Learned estimates of DFT results for possibly hypothetical materials (not first-principles results)

Compound & Method & Remark & Result \\
\hline
interface between a-Ga$_{0.7}$Si$_{0.3}$ON$_{0.43}$ and GaN & ML-r2SCAN with hybrid band edges & a learned potential made the glass; this method failed a lab check & conduction-band offset (Ga$_{0.7}$Si$_{0.3}$O$_{1}$N$_{0.43}$ minus GaN) 1.0 eV \\
interface between a-Ta$_{0.7}$Y$_{0.3}$O$_{2.2}$ and In$_{2}$AsP & ML-r2SCAN with hybrid band edges & a learned potential made the glass; this method failed a lab check & conduction-band offset (Ta$_{0.7}$Y$_{0.3}$O$_{2.2}$ minus In$_{2}$AsP) 2.5 eV \\